Predictions of a model fitted to DFT for real and hypothetical materials (not calculations):

At the ML-r²SCAN, from the Fermi surface level, Ba2Ag5Ti5 (space group Amm2) shows a mean plasma frequency of 1.69 eV.

At the ML model of a dielectric-dependent hybrid + SOC level, β-In0.25Ga1.75O3/β-AlGaO3 on β-Al0.25Ga1.75O3(010) (remark: this method failed a lab check) shows a hole barrier from the first layer into the second of -0.02 eV.

According to ML-r2SCAN, Sc3Ir2In3 (space group P-62m) has an estimated band gap of 0.00 eV.

According to ML-r2SCAN, the (100) surface plane of lutetium yttrium aluminum oxide LuYAl2O6 (space group Pmn2_1, No. 31) has an ionization energy of 6.19 eV.

At the ML-r2SCAN level, HoScBe3In3Ag (space group P3m1, No. 156) shows a formation energy of -0.27 eV/atom.

According to ML-r2SCAN, the vanadium aluminum germanide V8AlGe2 (space group R3m, No. 160) has a shear modulus of 64 GPa.

At the ML-r2SCAN level, the (110) surface plane of niobium tungsten carbide NbWC (space group Fdd2, No. 43) shows a work function of 3.90 eV.

At the ML-HSE06 level, the (01-1) surface plane of rhodium tantalum oxide RhTaO4 (space group P-1, No. 2) (from the bulk band edges) shows an ionization energy of 7.17 eV.